a-La13.1P10.2Zr7.4Sr4.6O64.7 | ML-r2SCAN with HSE06's shift (remark: a learned potential made the glass; this method failed a lab check) | estimated Tauc bandgap Eg: 5.68 eV
amorphous Si54Al37Y9 oxynitride with 22% N | ML-r2SCAN with HSE06's shift (remark: a learned potential made the glass; this method failed a lab check) | estimated Tauc bandgap Eg: 5.41 eV
a-B–Si–Al–O–N (25.3 at.% B, 7.5 at.% Si, 6.7 at.% Al, 55.7 at.% O and 4.8 at.% N) | ML-r2SCAN with HSE06's shift (remark: a learned potential made the glass; this method failed a lab check) | estimated Tauc bandgap Eg: 6.42 eV
a-Si–P–O–N (27.1 at.% Si, 10.6 at.% P, 25.5 at.% O and 36.8 at.% N) | ML-r2SCAN with HSE06's shift (remark: a learned potential made the glass; this method failed a lab check) | estimated Tauc bandgap Eg: 5.03 eV
a-SbSe3 | ML-r2SCAN with HSE06's shift (remark: a learned potential made the glass; this method failed a lab check) | estimated Tauc bandgap Eg: 1.20 eV
a-Hf–Nb–O–N (29.8 at.% Hf, 4.8 at.% Nb, 53 at.% O and 12.4 at.% N) | ML-r2SCAN with HSE06's shift (remark: a learned potential made the glass; this method failed a lab check) | estimated Tauc bandgap Eg: 3.55 eV
amorphous Al33Sr27B26Si14 oxide | ML-r2SCAN with HSE06's shift (remark: a learned potential made the glass; this method failed a lab check) | estimated Tauc bandgap Eg: 6.15 eV
amorphous Sc58Hf22La20 oxide | ML-r2SCAN with HSE06's shift (remark: a learned potential made the glass; this method failed a lab check) | estimated Tauc bandgap Eg: 5.40 eV
amorphous Si54Lu25Nb21 oxynitride with 59% N | ML-r2SCAN with HSE06's shift (remark: a learned potential made the glass; this method failed a lab check) | estimated Tauc bandgap Eg: 3.35 eV
a-SnGeSiTe (atomic ratio Sn:Ge:Si:Te = 15:5:10:70) | ML-r2SCAN with HSE06's shift (remark: a learned potential made the glass; this method failed a lab check) | estimated Tauc bandgap Eg: 0.49 eV
a-Mg39.1Na14.5O46.4 | ML-r2SCAN with HSE06's shift (remark: a learned potential made the glass; this method failed a lab check) | estimated Tauc bandgap Eg: 3.88 eV
a-LaGeAsSb (atomic ratio La:Ge:As:Sb = 49:14:16:21) | ML-r2SCAN with HSE06's shift (remark: a learned potential made the glass; this method failed a lab check) | estimated Tauc bandgap Eg: 1.73 eV
amorphous Ba46Si42Zr12 oxynitride with 14% N | ML-r2SCAN with HSE06's shift (remark: a learned potential made the glass; this method failed a lab check) | estimated Tauc bandgap Eg: 4.49 eV
amorphous La81Ta11Ti8 oxide | ML-r2SCAN with HSE06's shift (remark: a learned potential made the glass; this method failed a lab check) | estimated Tauc bandgap Eg: 4.81 eV
a-Ta16.7Ca10.6Zr6.8O65.9 | ML-r2SCAN with HSE06's shift (remark: a learned potential made the glass; this method failed a lab check) | estimated Tauc bandgap Eg: 4.99 eV
amorphous Te66Ge34 oxynitride with 50% N | ML-r2SCAN with HSE06's shift (remark: a learned potential made the glass; this method failed a lab check) | estimated Tauc bandgap Eg: 2.59 eV
a-Si–In–O–N (26.2 at.% Si, 12.3 at.% In, 43.1 at.% O and 18.5 at.% N) | ML-r2SCAN with HSE06's shift (remark: a learned potential made the glass; this method failed a lab check) | estimated Tauc bandgap Eg: 3.68 eV
amorphous Si60La25Y15 oxynitride with 22% N | ML-r2SCAN with HSE06's shift (remark: a learned potential made the glass; this method failed a lab check) | estimated Tauc bandgap Eg: 4.93 eV
amorphous Ge45Ag29Ta26 | ML-r2SCAN with HSE06's shift (remark: a learned potential made the glass; this method failed a lab check) | estimated Tauc bandgap Eg: 1.71 eV
a-Al36.7Ba4.1O59.2 | ML-r2SCAN with HSE06's shift (remark: a learned potential made the glass; this method failed a lab check) | estimated Tauc bandgap Eg: 5.65 eV
a-P17.7Zr9.3La4O68.9 | ML-r2SCAN with HSE06's shift (remark: a learned potential made the glass; this method failed a lab check) | estimated Tauc bandgap Eg: 5.89 eV
a-TaGeAsSe (atomic ratio Ta:Ge:As:Se = 19:16:18:47) | ML-r2SCAN with HSE06's shift (remark: a learned potential made the glass; this method failed a lab check) | estimated Tauc bandgap Eg: 1.52 eV
a-Y–Al–O–N (29.2 at.% Y, 11.4 at.% Al, 56.4 at.% O and 3 at.% N) | ML-r2SCAN with HSE06's shift (remark: a learned potential made the glass; this method failed a lab check) | estimated Tauc bandgap Eg: 4.54 eV
a-Zr21.3Ti8.2Nb3.3O67.2 | ML-r2SCAN with HSE06's shift (remark: a learned potential made the glass; this method failed a lab check) | estimated Tauc bandgap Eg: 4.31 eV
amorphous Si30Al28Zr25Ti17 oxide | ML-r2SCAN with HSE06's shift (remark: a learned potential made the glass; this method failed a lab check) | estimated Tauc bandgap Eg: 4.51 eV
a-InSeS (atomic ratio In:Se:S = 11:78:11) | ML-r2SCAN with HSE06's shift (remark: a learned potential made the glass; this method failed a lab check) | estimated Tauc bandgap Eg: 1.33 eV
amorphous Zr51Si30Al19 oxynitride with 28% N | ML-r2SCAN with HSE06's shift (remark: a learned potential made the glass; this method failed a lab check) | estimated Tauc bandgap Eg: 3.87 eV
a-Ta15.1Hf7.3Zr4.7Al4.4O68.5 | ML-r2SCAN with HSE06's shift (remark: a learned potential made the glass; this method failed a lab check) | estimated Tauc bandgap Eg: 4.84 eV
amorphous Si63Ge27Zr10 oxide | ML-r2SCAN with HSE06's shift (remark: a learned potential made the glass; this method failed a lab check) | estimated Tauc bandgap Eg: 6.03 eV
amorphous Ga27As3Te70 | ML-r2SCAN with HSE06's shift (remark: a learned potential made the glass; this method failed a lab check) | estimated Tauc bandgap Eg: 0.75 eV
amorphous Sb43Ge32Te25 | ML-r2SCAN with HSE06's shift (remark: a learned potential made the glass; this method failed a lab check) | estimated Tauc bandgap Eg: 0.27 eV
a-GeSiPTe (atomic ratio Ge:Si:P:Te = 21:28:23:28) | ML-r2SCAN with HSE06's shift (remark: a learned potential made the glass; this method failed a lab check) | estimated Tauc bandgap Eg: 0.69 eV